Estimated by a model fitted to DFT

compound	theory	remark	work of separation [J/m²]
Be (0001)/MgO (110) (rock salt type) stack	ML-predicted r2SCAN+rVV10	this method failed a lab check: a work of adhesion's change between two substrates	1.79
Cu3Au (111)/TaN-ended Ta2N (−12−11) (ε-Fe2N type) stack	ML-predicted r2SCAN+rVV10	this method has passed no lab check, and failed one on pairs that react	3.21
ScSb (100)/SnSe (100) (Pnma) interface	ML-predicted r2SCAN+rVV10	this method failed a lab check: work of separation	0.43
Fm-3m CoSi2(111) on R-3m AgScO2(11-20)	ML-predicted r2SCAN+rVV10	this method failed a lab check: work of separation	1.69
Sr2PdO3 (001)/RbTmS2 (10-14) interface	ML-predicted r2SCAN+rVV10	-	0.8
Cmcm ZrSi(001) on Pm-3m Sr3SnO(110)	ML-predicted r2SCAN+rVV10	-	0.88
Ta (110)/RuB2 (210) (ruthenium diboride type) stack	ML-predicted r2SCAN+rVV10	this method has passed no lab check, and failed one on pairs that react	5.04
Nb2O5 (001)/ZnIn2Te4 (100) interface	ML-predicted r2SCAN+rVV10	-	0.19
Nb (110)/RuSi (110) (caesium chloride type) stack	ML-predicted r2SCAN+rVV10	this method has passed no lab check, and failed one on pairs that react	4.2
P4/nmm Ta2Se(001) on I4/m Hf5Te4(100)	ML-predicted r2SCAN+rVV10	-	0.29
NbAs (103)/TaAs (001) interface	ML-predicted r2SCAN+rVV10	-	3.64
Pm-3m SrZrO3(110) on Fd-3m Y2Ti2O7(110)	ML-predicted r2SCAN+rVV10	-	1.56
Ca2ZnN2 (001)/K2MgH4 (001) interface	ML-predicted r2SCAN+rVV10	-	0.33
Fm-3m Au(111) on P63/mmc Hf(10-10)	ML-predicted r2SCAN+rVV10	-	3.99
CuSe2 (101)/BaPd (010) interface	ML-predicted r2SCAN+rVV10	-	2.61
Pd2Si (10-10)/NbTe4 (110) interface	ML-predicted r2SCAN+rVV10	-	1.24
Zr5Te4 (110)/Na2S (110) interface	ML-predicted r2SCAN+rVV10	this method failed a lab check: work of separation	0.58
W2B (101)/TaB (111) interface	ML-predicted r2SCAN+rVV10	-	7.78
HfW2 (111)/Ta4AlC3 (0001) interface	ML-predicted r2SCAN+rVV10	-	6.42
Ta5B6 (010)/Te2SO7 (010) interface	ML-predicted r2SCAN+rVV10	this method failed a lab check: work of separation	0.87
Na (100)/Ta2Si (101) interface	ML-predicted r2SCAN+rVV10	-	1.22
Fd-3m Pd13Te3(111) on R-3m Ca2AsI(0001)	ML-predicted r2SCAN+rVV10	this method failed a lab check: work of separation	0.79
I4/mmm SrGa4(103) on Pnma AlO2H(100)	ML-predicted r2SCAN+rVV10	this method failed a lab check: work of separation	0.37
FeNi3 (111)/LaCu2 (0001) interface	ML-predicted r2SCAN+rVV10	-	3.46
Pt3Sn(111) on TaN(001) (rock salt structure)	ML-predicted r2SCAN+rVV10	this method has passed no lab check, and failed one on pairs that react	3.07
Ga4GeO8 (001)/RbTbS2 (10-14) interface	ML-predicted r2SCAN+rVV10	-	0.8
Ga2AsP (001) [zincblende (100)]/GaP (110) interface	ML-predicted r2SCAN+rVV10	-	1.19
SrRuO3 (010)/NdCd (100) interface	ML-predicted r2SCAN+rVV10	-	5.45
F-43m GaN(110) on P4/nmm PrOI(001)	ML-predicted r2SCAN+rVV10	-	0.29
Fm-3m Co2MnSi(111) on P4/nmm ZrSiS(001)	ML-predicted r2SCAN+rVV10	-	1.91
Pd (111)/YB2 (10−11) (aluminium diboride type) stack	ML-predicted r2SCAN+rVV10	this method has passed no lab check, and failed one on pairs that react	3.9
Ni (100)/RuO2 (110) interface	ML-predicted r2SCAN+rVV10	-	2.62